V-Ru-Pt compound VRu2Pt8 [Immm] | ML-r2SCAN | formation energy: -0.20 eV/atom